Machine-learning estimates, not calculations

Calculations on Nb on Hf's site next to Se on O's site in monoclinic HfO2 (P21/c) with surrogate HSE (remark: shallow levels aren't counted) yield a transition level above valence band (+3/+1) of 1.56 eV.